# Machine-learning estimates for materials that may not exist

When the SiTe<sub>2</sub>(0001)/Ba<sub>2</sub>Bi<sub>2</sub>O<sub>5</sub>(011) contact is calculated with ML-r²SCAN+rVV10 with HSE06 band edges (remark: this method failed a lab check), the electron barrier is 2.30 eV.